Machine-learning estimates, not calculations

At the surrogate HSE06 level, the Al_Hf–V_Hf complex in monoclinic hafnium oxide (No. 14) shows a binding energy Eb (Al_Hf^-1 + V_Hf^-4 ⇌ (Al_Hf–V_Hf)^-5, energy released on pairing) of -0.01 eV.
According to surrogate HSE06, the Lu_Si–Sr_Si complex in 4H-silicon carbide (remark: shallow levels aren't counted) has a (-1/-2) double acceptor level above the valence band of 1.63 eV.
At the ML-HSE06 level, the In_Al–H_i complex in rhombohedral lanthanum aluminate (No. 167) shows a binding energy Eb (neutral pair from neutral constituents, energy released on pairing) of 0.12 eV.
According to ML-HSE06, the La_Ge–Cr_i complex in hexagonal germanium dioxide has a binding energy Eb (La_Ge^-1 + Cr_i^+1 ⇌ (La_Ge–Cr_i)^0, energy released on pairing) of 1.37 eV.